Estimated by a model fitted to DFT

ML-predicted r2SCAN+rVV10 gives orthorhombic FeB(001)/cubic Cu₃Au(111) a work of separation of 2.74 J/m².

ML-predicted r2SCAN+rVV10 predicts that P4/mmm FePt(001) on I-4 Cu2ZnGeTe4(001) (remark: this method failed a lab check: work of separation) has a work of separation of 2.85 J/m².

ML-predicted r2SCAN+rVV10 gives bcc W(100)/rhombohedral KPrTe₂(0001) (remark: this method failed a lab check: work of separation) a work of separation of 0.48 J/m².

ML-predicted r2SCAN+rVV10 predicts that tetragonal NbPd₃(001)/tetragonal Cu₂ZnGeSe₄(001) (remark: this method failed a lab check: work of separation) has a work of separation of 2.25 J/m².

ML-predicted r2SCAN+rVV10 gives tetragonal CuAu(110)/tetragonal Rb₂HgO₂(001) (remark: this method failed a lab check: work of separation) a work of separation of 0.36 J/m².

ML-predicted r2SCAN+rVV10 predicts that CsCl-type NdCd(100)/tetragonal ThOTe(001) (remark: this method failed a lab check: work of separation) has a work of separation of 1.26 J/m².

ML-predicted r2SCAN+rVV10 predicts that I4/mcm Zr2Si(101) on Pm-3m TmAu(111) has a work of separation of 2.8 J/m².

ML-predicted r2SCAN+rVV10 gives the MoO₃(100)–Pb(111) interface (remark: this method failed a lab check: a work of adhesion's change between two substrates) a work of separation of 0.67 J/m².